Machine-learning estimates for materials that may not exist

ML-r²SCAN run on orthorhombic Sc₄BN₅ [Ama2] finished: electronic permittivity by r2SCAN = 7.98
ML-HSE run on triclinic InGaBiS₄ [P-1] finished: electronic permittivity = 7.14
ML-HSE run on Li4Zn(NH2)6 [C2221] finished: electronic permittivity = 2.58
ML-r²SCAN run on PbYCuS3 [Pnma] finished: electronic permittivity = 8.5
ML-HSE run on Ag2LaInO4 [P-3m1] finished: electronic permittivity = 4.34
ML-r²SCAN run on AgPdSbS3 [P212121] finished: electronic permittivity by r2SCAN = 11.9
ML-r²SCAN run on Th3UN6 [Pa-3] finished: electronic permittivity by r2SCAN = 8.7
ML-r2SCAN+U and HSE06 run on BiV(As2O7)2 [P1] finished: electronic permittivity = 3.75
ML-HSE run on monoclinic Ti₂NiZnO₆ [P2₁/c] finished: electronic permittivity = 5.14
ML-r2SCAN and r2SCAN+rVV10 run on tetragonal BaZrSe₃ [P4₂/nnm] finished: electronic permittivity = 9.8
ML-HSE run on orthorhombic SrCa₂PtO₅ [Immm] finished: electronic permittivity = 4.44
ML-r2SCAN and r2SCAN+rVV10 run on monoclinic ordered Si₀.₂₅Ge₀.₇₅Te₀.₃₇₅Se₁.₅S₀.₁₂₅ [Cm] finished: electronic permittivity = 6.63
ML-HSE run on orthorhombic HfMnC₂O₆ [P2₁2₁2₁] finished: electronic permittivity = 3.12
ML-HSE run on P-Cu₂WS₄ finished: electronic permittivity = 5.34
ML-r2SCAN+U and HSE06 run on orthorhombic Rb₂GeCl₅·Li₂O [Pnma] finished: electronic permittivity = 2.63
ML-HSE run on trigonal Bi₂S₃ [P31c] finished: electronic permittivity = 10.6
ML-r²SCAN run on tetragonal IrBO₃ [P4₁22] finished: electronic permittivity by r2SCAN = 6.30
ML-r²SCAN run on monoclinic Sr₂TiOF₆ [Cc] finished: electronic permittivity = 2.61
ML-HSEsol run on monoclinic ordered Fr₅In₀.₅Ga₀.₅Te₄ [C2] finished: electronic permittivity = 4.20
ML-r²SCAN run on rhombohedral Pa₉Ta₂Tl₃O₂₉ [R3m] finished: electronic permittivity by r2SCAN = 5.03
ML-HSE run on barite-type CsClO₄ finished: electronic permittivity = 2.17
ML-r2SCAN and r2SCAN+rVV10 run on monoclinic BaSrSiTe₄ [P2₁/m] finished: electronic permittivity = 6.60
ML-HSE run on monoclinic CaHfV₂O₈ [C2/c] finished: electronic permittivity = 3.87
ML-HSE run on monoclinic LiGaSn₂O₆ [C2/c] finished: electronic permittivity = 3.47
ML-r²SCAN run on Tb4NdHoSe5O5 [Cm] finished: electronic permittivity by r2SCAN = 6.72
ML-r²SCAN run on Ca2TiO4 [Pbam] finished: electronic permittivity = 4.30
ML-r²SCAN run on MgWO4·H2O [P-1] finished: electronic permittivity = 2.71
ML-HSE run on Tl2BaMo2O8 [R-3m] finished: electronic permittivity = 3.70
ML-r2SCANh run on BaGe2O4 [Pna21] finished: electronic permittivity = 3.32
ML-r²SCAN run on hexagonal CaZrO₃ [P-62m] finished: electronic permittivity = 4.13
ML-r²SCAN run on orthorhombic ordered Mg₄Te₀.₅S₂.₅Po [Pmn2₁] finished: electronic permittivity by r2SCAN = 4.71
ML-HSE run on rhombohedral Na₄BiIn₃S₈ [R-3m] finished: electronic permittivity = 5.88